Estimated by a model fitted to DFT

CuGaS2(110) deposited on AgI(110) | surrogate r²SCAN+rVV10 | ideal work of separation: 0.34 J m⁻²
P63/mmc WSe2(0001) on Fm-3m KBr(100) | surrogate r²SCAN+rVV10 | ideal work of separation: 0.24 J m⁻²
SrPd5(11-21) deposited on RbLaSe2(0001) | surrogate r²SCAN+rVV10 (remark: this method failed a lab check: work of separation) | ideal work of separation: 0.47 J m⁻²
PrH2(111) deposited on Nb2AlC(0001) | surrogate r²SCAN+rVV10 | ideal work of separation: 2.58 J m⁻²
Fm-3m ErSb(100) on P-3m1 Co2AlSi2(01-11) | surrogate r²SCAN+rVV10 | ideal work of separation: 1.59 J m⁻²
AlN(10-10) deposited on NaHF2(01-12) | surrogate r²SCAN+rVV10 | ideal work of separation: 1.6 J m⁻²
Pt3Ge(101) deposited on ScAl3(111) | surrogate r²SCAN+rVV10 | ideal work of separation: 3.96 J m⁻²
Ti3AlN(111) deposited on TiRu(111) | surrogate r²SCAN+rVV10 | ideal work of separation: 4.83 J m⁻²
F-43m BAs(111)B on P-3m1 Nd2O3(0001) | surrogate r²SCAN+rVV10 | ideal work of separation: 1.25 J m⁻²
NbB2(10-11) deposited on RuAl2(001) | surrogate r²SCAN+rVV10 (remark: this method failed a lab check: work of separation) | ideal work of separation: 2.83 J m⁻²
Ti(0001) deposited on RuSi(100) | surrogate r²SCAN+rVV10 (remark: this method failed a lab check: work of separation) | ideal work of separation: 4.87 J m⁻²
Cmcm Sr3Sn2O7(100) on I-42d CdSnP2(100) | surrogate r²SCAN+rVV10 | ideal work of separation: 0.73 J m⁻²
Cu3Al(001) deposited on TaON(100) | surrogate r²SCAN+rVV10 (remark: this method failed a lab check: work of separation) | ideal work of separation: 1.4 J m⁻²
Pm-3n Nb3Ge(100) on R-3m KPrO2(10-14) | surrogate r²SCAN+rVV10 (remark: this method failed a lab check: work of separation) | ideal work of separation: 1.26 J m⁻²
Pm-3m FeNi3(100) on P42/mnm Ti2N(111) | surrogate r²SCAN+rVV10 | ideal work of separation: 4.74 J m⁻²
P4/nmm SrTiN2(001) on Fm-3m CdO(100) | surrogate r²SCAN+rVV10 | ideal work of separation: 1.09 J m⁻²
Ag2O3(010) deposited on MgI2(0001) | surrogate r²SCAN+rVV10 | ideal work of separation: 0.4 J m⁻²
Pd5B2(201) deposited on YAg(111) | surrogate r²SCAN+rVV10 | ideal work of separation: 3.53 J m⁻²
P63/mmc Ru(10-10) on Pm-3m TmIn3(100) | surrogate r²SCAN+rVV10 | ideal work of separation: 3.52 J m⁻²
Nb3Au(111) deposited on Zr2Se(010) | surrogate r²SCAN+rVV10 | ideal work of separation: 3.11 J m⁻²
MoP(10-11) deposited on LaSb(100) | surrogate r²SCAN+rVV10 | ideal work of separation: 1.9 J m⁻²
Pm-3m NiAl(110) on P63/mmc Mo2GaC(0001) | surrogate r²SCAN+rVV10 | ideal work of separation: 4.51 J m⁻²
RuAl(110) deposited on SrY2O4(001) | surrogate r²SCAN+rVV10 (remark: this method failed a lab check: work of separation) | ideal work of separation: 1.44 J m⁻²
Ti2N(110) deposited on CaBr2(100) | surrogate r²SCAN+rVV10 (remark: this method failed a lab check: work of separation) | ideal work of separation: 0.83 J m⁻²
HfGe2(010) deposited on hexagonal MoS2(0001) | surrogate r²SCAN+rVV10 (remark: this method failed a lab check: work of separation) | ideal work of separation: 0.89 J m⁻²
TaSb2(001) deposited on SrSb2O6(11-20) | surrogate r²SCAN+rVV10 (remark: this method failed a lab check: work of separation) | ideal work of separation: 3.5 J m⁻²
R3m InSe(0001) on I-42d CdGeAs2(110) | surrogate r²SCAN+rVV10 | ideal work of separation: 0.21 J m⁻²
Ca3VN3(001) deposited on HgCdO2(11-1) | surrogate r²SCAN+rVV10 | ideal work of separation: 2.6 J m⁻²
Fd-3m ZrW2(111) on F-43m CdTe(111)B | surrogate r²SCAN+rVV10 (remark: this method failed a lab check: work of separation) | ideal work of separation: 2.55 J m⁻²
P-6m2 ZrTe(10-11) on C2/m AlNbO4(110) | surrogate r²SCAN+rVV10 (remark: this method failed a lab check: work of separation) | ideal work of separation: 1.6 J m⁻²
Ti3AlC(100) deposited on Ir(111) | surrogate r²SCAN+rVV10 | ideal work of separation: 5.14 J m⁻²
Pt(110) deposited on cubic CdS(110) | surrogate r²SCAN+rVV10 (remark: this method failed a lab check: work of separation) | ideal work of separation: 1.87 J m⁻²